Calculated results with some random noise added

Task: estimate the approximate HSE06 result for a nearest-neighbor K<sub>i</sub>–B<sub>Si</sub> pair in quartz (SiO<sub>2</sub>) (P3<sub>2</sub>21, trigonal) (remark: the host may rearrange around B_Si–K_i(-2); some electrons of B_Si–K_i(-2) may be the host's own).
Answer: transition level (0/2-) above E<sub>v</sub> 7.58 eV

Task: estimate the approximate HSE06 result for a nearest-neighbor Mg<sub>Hf</sub>–Lu<sub>Hf</sub> pair in monoclinic HfO<sub>2</sub> (P2<sub>1</sub>/c, monoclinic) (remark: the host may rearrange around Lu_Hf–Mg_Hf(+2); the host may rearrange around Lu_Hf–Mg_Hf(+1)).
Answer: double donor level (2+/+) above E<sub>v</sub> 0.33 eV

Task: estimate the approximate HSE06 result for the N<sub>i</sub> defect in 4H-SiC (P6<sub>3</sub>mc, hexagonal) (remark: N_i can rearrange into a lower defect).
Answer: double donor level (2+/+) above E<sub>v</sub> -0.21 eV

Task: estimate the approximate HSE06 result for a nearest-neighbor N<sub>O</sub>–Ga<sub>Zn</sub> pair in InGaZnO<sub>4</sub> (P2/m, monoclinic) (ordered alloy structure) (remark: Ga_Zn–N_O(+4) may not be converged).
Answer: transition level (4+/+) above E<sub>v</sub> 0.64 eV

Task: estimate the approximate HSE06 result for the F<sub>O</sub> defect in ordered Hf<sub>0.5</sub>Zr<sub>0.5</sub>O<sub>2</sub> (Pc, monoclinic) (ordered alloy structure).
Answer: acceptor ionization energy (0/-) 5.09 eV

Task: estimate the approximate HSE06 result for a nearest-neighbor Zr<sub>Al</sub>–N<sub>O</sub> pair in alpha-Al<sub>2</sub>O<sub>3</sub> (R-3c, rhombohedral).
Answer: double acceptor level (-/2-) above E<sub>v</sub> 8.09 eV

Task: estimate the approximate HSE06 result for F on O's site next to Si on Zn's site in wurtzite ZnO (P63mc) (remark: F_O–Si_Zn(+1) has rearranged away from the named sites; at or just beyond a band edge in HSE06).
Answer: transition level (3+/+) above E<sub>v</sub> 2.53 eV

Task: estimate the approximate HSE06 result for a nearest-neighbor N<sub>O</sub>–In<sub>Ga</sub> pair in monoclinic Ga<sub>2</sub>O<sub>3</sub>.
Answer: acceptor ionization energy (0/-) 2.67 eV

Q: What does approximate HSE06 give for a nearest-neighbor P<sub>Si</sub>–B<sub>Si</sub> pair in zircon-type HfSiO<sub>4</sub>?
A: The donor level (+/0) above E<sub>v</sub> is 1.21 eV.

Q: What does approximate HSE06 give for a nearest-neighbor Be<sub>i</sub>–Mn<sub>Ga</sub> pair in GaN?
A: The triple donor level (3+/2+) above E<sub>v</sub> is 0.01 eV.

Task: estimate the approximate HSE06 result for a nearest-neighbor N<sub>O</sub>–F<sub>O</sub> pair in anatase TiO<sub>2</sub> (I4<sub>1</sub>/amd, tetragonal) (remark: F_O–N_O(+8) may not be converged; F_O–N_O(+6) has rearranged away from the named sites; F_O–N_O(+6) may not be converged).
Answer: transition level (8+/6+) above E<sub>v</sub> 0.84 eV

Q: What does approximate HSE06 give for a nearest-neighbor Al<sub>Si</sub>–Al<sub>Si</sub> pair in Si?
A: The acceptor ionization energy (0/-) is 0.41 eV.

Q: What does approximate HSE06 give for a vacancy of Mg next to a vacancy of Mg in MgO (Fm-3m) (remark: the host may rearrange around v_Mg–v_Mg(+1); a lower state of v_Mg–v_Mg(+1) may be missing; v_Mg–v_Mg(0) can rearrange into a lower defect; the host may rearrange around v_Mg–v_Mg(0))?
A: The donor level (+/0) above E<sub>v</sub> is 0.59 eV.